Learned estimates of DFT results for known or invented materials (not simulated directly)

ML-r2SCAN meta-GGA run on C12H14N10O (P-1) finished: mean lattice thermal conductivity with one isotope of each element at 300 K by the Boltzmann equation in r2SCAN = 1.76 W/(m K)
ML-r2SCAN meta-GGA run on Au2GeO5 (C2/c), temp. 300 K finished: isotopically pure lattice thermal conductivity = 6.4 W/(m K)
ML-r2SCAN meta-GGA run on TaSnRhO6 (P42nm), temperature: 300 finished: mean lattice thermal conductivity with one isotope of each element at 300 K by the Boltzmann equation in r2SCAN = 20.0 W/(m K)
ML-r2SCAN meta-GGA run on GaRe6As13 (R3m), temp. 300 K finished: isotopically pure lattice thermal conductivity = 12.4 W/(m K)
ML-r2SCAN meta-GGA run on Ga3O3N (R-3m), temp. 300 K finished: isotopically pure lattice thermal conductivity = 15.7 W/(m K)
ML-r²SCAN+rVV10 run on CoSr2S3 (Pnma), temp. 300 K finished: isotopically pure lattice thermal conductivity = 2.86 W/(m K)
ML-r2SCAN meta-GGA run on IrYCd3O6 (R-3c), temp. 300 K finished: isotopically pure lattice thermal conductivity = 3.9 W/(m K)
ML-r2SCAN meta-GGA run on YAgZnP2 (Cm), at 300 K finished: isotopically pure lattice thermal conductivity = 2.11 W/(m K)
ML-r2SCAN meta-GGA run on LiAl5Hg4Te8S4 (C2/m) finished: mean lattice thermal conductivity with one isotope of each element at 300 K by the Boltzmann equation in r2SCAN = 0.66 W/(m K)
ML-r2SCAN meta-GGA run on ZrNa2TeO6 (R-3) finished: mean lattice thermal conductivity with one isotope of each element at 300 K by the Boltzmann equation in r2SCAN = 5.5 W/(m K)
ML-r2SCAN meta-GGA run on Y3NiAlSe7 (P63), at 300 K finished: isotopically pure lattice thermal conductivity = 1.13 W/(m K)
ML-r2SCAN meta-GGA run on SiO5S (P212121), temperature: 300 finished: mean lattice thermal conductivity with one isotope of each element at 300 K by the Boltzmann equation in r2SCAN = 7.9 W/(m K)
ML-r2SCAN meta-GGA run on RbZnCO3F (P-6c2), temp. 300 K finished: isotopically pure lattice thermal conductivity = 1.40 W/(m K)
ML-r2SCAN meta-GGA run on FeSbO3F2 (P21/m), temp. 300 K finished: isotopically pure lattice thermal conductivity = 8.1 W/(m K)
ML-r²SCAN+rVV10 run on Tl2BaTe2 (P-3m1), temperature: 300 finished: mean lattice thermal conductivity with one isotope of each element at 300 K by the Boltzmann equation in r2SCAN = 0.95 W/(m K)
ML-r2SCAN meta-GGA run on Tl2CaSi3O10 (P21/m), temp. 300 K finished: isotopically pure lattice thermal conductivity = 2.20 W/(m K)